ML estimates for materials that may not exist:

Formula & Space group & Case & Method & Adsorption energy of O by RPBE [eV] \\
\hline
LaPd2Cu & R-3m & (10-17)-oriented surface & ML-RPBE & -1.46 \\